ML estimates for possibly hypothetical materials:

InB3As4 (P-43m), Ni on In's site by ML-DD-RSH-CAM (remark: further charges may be stable) -> (0/-) thermodynamic transition level above the valence band edge 0.30 eV
AlMoO4 (C2/m), (110) surface, from the bulk band edges by ML-HSE06 -> E_vac − E_VBM 7.14 eV
amorphous In82Si15Zn3 oxide by ML-r2SCAN (remark: a learned potential made the glass) -> εs 14.3
rhombohedral cesium germanium iodide (11-20) covered by rock-salt indium monotelluride (100), lattice match 2 by ML-r2SCAN+rVV10 with HSE06 band edges (remark: this method failed a lab check) -> Schottky barrier height for electrons 0.30 eV
ScGa2–AlGaN2(0001) interface by ML-r2SCAN with HSE06 band edges (remark: this method failed a lab check) -> Schottky barrier height for electrons 1.64 eV
Zr2Rh–4H-SiC(0001) interface by ML-r2SCAN with HSE06 band edges (remark: this method failed a lab check) -> Schottky barrier height for electrons 1.13 eV
cubic Sr2MnSeO6 (Fm-3m) by ML-HSE06 -> high-frequency dielectric constant 4.15
trigonal Tb(SO3)Cl (P31m) by ML-r2SCAN and r2SCAN+rVV10 -> static relative permittivity 6.9
amorphous Ir63Au19Si18 by ML-r2SCAN (remark: a learned potential made the glass) -> mass density 15.68 g/cm³
ScZr4N4 (I4/m) by ML-r2SCAN, quasi-harmonic to first order -> r²SCAN orientation-averaged coefficient of linear thermal expansion at 300 K 6.5 ×10⁻⁶ K⁻¹
rhombohedral Sc5NbZn4 intermetallic (R3m), (10-11)-oriented surface by ML-RPBE -> adsorption energy of atomic oxygen at the GGA-RPBE level -2.89 eV
hexagonal La3RhIn2Al3 intermetallic (P-62m), (11-20)-oriented surface by ML-PBEsol -> work function 3.24 eV
CoNi/amorphous hafnium oxide by ML-r2SCAN (remark: a learned potential made the glass) -> ideal work of separation with unrelaxed surfaces 1.99 J/m2
monoclinic ordered Cu2AsBr0.5Cl0.5O4 (P2_1), evaluated at temperature T = 300 K by ML-r2SCAN -> lattice thermal conductivity κl in the absence of isotopic disorder 1.28 W m-1 K-1
cubic magnesium indium oxide Mg2InO4 (Fd-3m) by ML-r2SCAN -> estimated bandgap 0.00 eV
titanium nitride–4H-SiC(000-1) interface by ML-r2SCAN -> energy per unit interface area 1.19 J/m2
cubic yttrium hexaboride (110)/orthorhombic silver metagermanate (001) junction by ML-r2SCAN+rVV10 (remark: this method failed a lab check) -> work of interfacial separation 2.84 J/m2
MoSi2O7 (P63/mmc) by ML-r2SCAN+rVV10 -> electron effective mass m* 2.37 m0
PtIn2–c-BN(001) interface by ML-r2SCAN with HSE06 band edges (remark: this method failed a lab check) -> Schottky barrier height for electrons 3.27 eV
Ca3InN (Pm-3m), (210) surface by ML-r2SCAN -> work function 2.78 eV
tetragonal ruthenium silicide Ru7Si8 (P4/mmm) by ML-r2SCAN -> formation energy -0.58 eV/atom
Zr2Pd–silicon(100) interface by ML-r2SCAN with HSE06 band edges (remark: this method failed a lab check) -> Schottky barrier height for electrons 0.27 eV
hexagonal manganese tin oxide Mn2Sn3O8 (P6_3mc), (21-30)-oriented surface by ML-r2SCAN+U -> E_surf 1.11 J/m2
amorphous Si26.9Al8.5O60.7N3.9 by ML-r2SCAN+rVV10 (remark: a learned potential made the glass) -> ΔE_form -2.86 eV/atom
Bi4Fe6O19 (I23) by ML-r2SCAN -> estimated bandgap 0.00 eV
AuIn2(111) contact to 1L germanium monosulfide by ML-r2SCAN+rVV10 with HSE06 band edges (remark: this method failed a lab check) -> Schottky barrier height for electrons 0.87 eV
tetragonal CsGaAl2As2Te2 (I-4m2) by ML-HSE06+D3 -> formation energy -0.64 eV/atom
ErBi7B24S48 (P-1) by ML-r2SCAN -> static relative permittivity 13.4
rhombohedral RbSmS2(10-14) covered by C15 YPt2(110) by ML-r2SCAN+rVV10 with HSE06 band edges (remark: this method failed a lab check; 4f levels left out) -> Schottky barrier height for electrons 0.67 eV
TaZrCSb (P-6m2) by ML-r2SCAN -> plasma frequency 4.30 eV
rhombohedral iron nickel silicide Fe3NiSi (R-3m), (11-20)-oriented surface by ML-r2SCAN -> work function 4.75 eV
TiS2 (R3m), interstitial H by an ML model of the study of a defect (r2SCAN+rVV10, against HSE06's band edges) (remark: further charges may be stable) -> defect formation energy E_f (EF at midgap, most favorable chemical potentials) 0.76 eV